crystal & space group & theory & result \\
\hline
ordered Al$_{0.5}$Ga$_{0.5}$Co$_{2}$IrPt & No. 164 & ML-r2SCAN, quasi-harmonic to first order & mean linear thermal expansion coefficient at room temperature from r2SCAN 9.5 ×10⁻⁶ K⁻¹ \\
K4MgSeS2 & P-1 & ML-r2SCAN, quasi-harmonic to first order & mean linear thermal expansion coefficient at room temperature from r2SCAN 26.1 ×10⁻⁶ K⁻¹ \\
ordered In$_{1.5}$Ga$_{0.5}$O$_{3}$ & No. 206 & ML-DFT (r2SCAN) & direction-averaged coefficient of linear thermal expansion (CLTE) at room temperature 7.3 ×10⁻⁶ K⁻¹ \\
ZrPbN & No. 129 & ML-r2SCAN, quasi-harmonic to first order & mean linear thermal expansion coefficient at room temperature from r2SCAN 11.9 ×10⁻⁶ K⁻¹ \\
Zn$_{2}$Mg$_{14}$Ho$_{9}$P$_{3}$N$_{12}$O$_{19}$ & No. 2 & ML-DFT (r2SCAN) & direction-averaged coefficient of linear thermal expansion (CLTE) at room temperature 8.2 ×10⁻⁶ K⁻¹ \\
Co$_{6}$Fe$_{5}$Zn$_{2}$ & No. 141 & ML-r2SCAN, quasi-harmonic to first order & mean linear thermal expansion coefficient at room temperature from r2SCAN 10.2 ×10⁻⁶ K⁻¹ \\
B13Ti2 & R-3m & ML-DFT (r2SCAN) & direction-averaged coefficient of linear thermal expansion (CLTE) at room temperature 4.5 ×10⁻⁶ K⁻¹ \\
Sn$_{2}$Sc$_{2}$O$_{7}$ & No. 227 & ML-r2SCAN, quasi-harmonic to first order & mean linear thermal expansion coefficient at room temperature from r2SCAN 10.7 ×10⁻⁶ K⁻¹ \\
Au$_{3}$RhBa$_{7}$ & No. 8 & ML-r2SCAN, quasi-harmonic to first order & mean linear thermal expansion coefficient at room temperature from r2SCAN 16.3 ×10⁻⁶ K⁻¹ \\
Ti2C & Pm & ML-DFT (r2SCAN) & direction-averaged coefficient of linear thermal expansion (CLTE) at room temperature 5.6 ×10⁻⁶ K⁻¹ \\
BaNaPO$_{4}$ & No. 38 & ML-r2SCAN, quasi-harmonic to first order & mean linear thermal expansion coefficient at room temperature from r2SCAN 16.5 ×10⁻⁶ K⁻¹ \\
NbZrN$_{2}$ & No. 166 & ML-r2SCAN, quasi-harmonic to first order & mean linear thermal expansion coefficient at room temperature from r2SCAN 7.0 ×10⁻⁶ K⁻¹ \\
MgAlGe2Rh2 & I4/mmm & ML-DFT (r2SCAN) & direction-averaged coefficient of linear thermal expansion (CLTE) at room temperature 12.6 ×10⁻⁶ K⁻¹ \\
TiSn2Bi2O9 & Pnnm & ML-DFT (r2SCAN) & direction-averaged coefficient of linear thermal expansion (CLTE) at room temperature 6.3 ×10⁻⁶ K⁻¹ \\
RhPt$_{31}$S$_{32}$ & No. 71 & ML-r2SCAN+rVV10, quasi-harmonic to first order & mean linear thermal expansion coefficient at room temperature from r2SCAN 3.9 ×10⁻⁶ K⁻¹ \\
Co$_{12}$MgB$_{6}$ & No. 189 & ML-r2SCAN, quasi-harmonic to first order & mean linear thermal expansion coefficient at room temperature from r2SCAN 10.0 ×10⁻⁶ K⁻¹ \\